Calculated results with some random noise added

HfO2 [Pca21], Al_Hf-Sr_Hf complex by approximate HSE06 => binding energy when E_F lies at mid-gap -0.17 eV